Estimates from a network trained on simulations (not simulated directly)

When aluminum vacancy hopping in Al$_2$CTi$_3$ (space group P4$_1$32, no. 213) (path: the easiest) is calculated with ML-r2SCAN on a learned potential's paths, the diffusion barrier is 0.8 eV. When barium vacancy hopping in Ba$_3$Si$_2$ (space group P4/mbm, no. 127) (path: the easiest) is calculated with ML-r2SCAN on a learned potential's paths, the diffusion barrier is 0.5 eV. When N migration by the vacancy mechanism in Ca3TiN3 (space group Cmcm) (charge: -3, path: the easiest) is calculated with ML-HSE06 on a learned potential's paths, the diffusion barrier is 1.8 eV. When oxygen vacancy hopping in O$_8$Po$_3$Sn (space group P$\bar{1}$, no. 2) (ion charge: -2, path: the easiest) is calculated with ML-HSE06 on a learned potential's paths, the diffusion barrier is 0.7 eV. We ran ML-r2SCAN+rVV10 on a learned potential's paths on O$_{i}$ diffusion in Ba$_4$ORh (space group Pmma, no. 51) (path: the easiest) and found that its diffusion barrier is 0.7 eV. When yttrium vacancy hopping in yttrium(III) selenide (space group Fddd, no. 70) (ion charge: 3, path: the easiest) is calculated with ML-HSE06 on a learned potential's paths, the diffusion barrier is 1.3 eV. When silver vacancy hopping in silver thiophosphate (space group Pmn2$_1$, no. 31) (ion charge: 1, path: the easiest) is calculated with ML-r2SCAN on a learned potential's paths, the diffusion barrier is 0.3 eV. When beryllium vacancy hopping in BeMoN$_2$ (space group P6$_3$/mmc, no. 194) (ion charge: 2, path: the easiest) is calculated with ML-HSE06 on a learned potential's paths, the diffusion barrier is 1.5 eV. When oxygen vacancy hopping in OPu$_3$ (space group R$\bar{3}$c, no. 167) (path: the easiest) is calculated with ML-r2SCAN on a learned potential's paths, the diffusion barrier is 1.9 eV. We ran ML-HSE06 on a learned potential's paths on Ag$_{i}$ diffusion in Ag$_2$MgS$_2$Se$_2$Si (space group C2, no. 5) (ion charge: 1, path: the easiest) and found that its diffusion barrier is 0.1 eV. When Ba migration by the vacancy mechanism in BaRh2As2 (space group I4/mmm) (path: the easiest) is calculated with ML-r2SCAN on a learned potential's paths, the diffusion barrier is 1.4 eV. We ran ML-r2SCAN+U on a learned potential's paths on F$_{i}$ diffusion in F$_4$HgRh (space group Cmc2$_1$, no. 36) (ion charge: -1, path: the easiest) and found that its diffusion barrier is 0.3 eV. We ran ML-HSE06 on a learned potential's paths on Zn migration by the vacancy mechanism in ZnSiO3 (space group C2/c) (charge: 2, path: the easiest) and found that its diffusion barrier is 0.7 eV. When Te$_{i}$ diffusion in Mg$_3$Te$_4$Zn (space group P$\bar{4}$3m, no. 215) (path: the easiest) is calculated with ML-HSE06 on a learned potential's paths, the diffusion barrier is 0.3 eV. When Cl migration by the vacancy mechanism in Eu4OCl6 (space group Aea2) (charge: -1, path: the easiest) is calculated with ML-HSE06 on a learned potential's paths, the diffusion barrier is 0.5 eV. When O$_{i}$ diffusion in MnO$_4$Pb$_2$ (space group I4$_1$/acd, no. 142) (path: the easiest) is calculated with ML-r2SCAN+U on a learned potential's paths, the diffusion barrier is 0.9 eV. We ran ML-r2SCAN on a learned potential's paths on C$_{i}$ diffusion in C$_3$Ta$_2$Ti$_2$ (space group C2/m, no. 12) (path: the easiest) and found that its diffusion barrier is 2.5 eV. We ran ML-r2SCAN on a learned potential's paths on Mg migration by the vacancy mechanism in Mg5Sn2 (space group Ibam) (path: the easiest) and found that its diffusion barrier is 0.4 eV. When zinc vacancy hopping in zinc silicon phosphide (space group C2/m, no. 12) (ion charge: 2, path: the easiest) is calculated with ML-HSE06 on a learned potential's paths, the diffusion barrier is 0.9 eV. We ran ML-HSE06 on a learned potential's paths on C migration by the vacancy mechanism in C8H9BrOS (space group P-1) (charge: 3, path: the easiest) and found that its diffusion barrier is 0.9 eV. When O$_{i}$ diffusion in Cs$_3$KO$_8$U$_2$ (space group I4/mmm, no. 139) (path: the easiest) is calculated with ML-r2SCAN on a learned potential's paths, the diffusion barrier is 1.5 eV. We ran ML-r2SCAN+rVV10 on a learned potential's paths on Ag$_{i}$ diffusion in Ag$_4$Bi$_3$GaSe$_8$ (space group Pccn, no. 56) (ion charge: 1, path: the easiest) and found that its diffusion barrier is 0.2 eV. When Ca migration by the interstitial mechanism in CaP2SnN4 (space group I-42m) (charge: 2, path: the easiest) is calculated with ML-HSE06 on a learned potential's paths, the diffusion barrier is 0.7 eV. We ran ML-r2SCAN+rVV10 on a learned potential's paths on cadmium vacancy hopping in CdCuH$_6$Ir (space group C2, no. 5) (ion charge: 1, path: the easiest) and found that its diffusion barrier is 0.9 eV.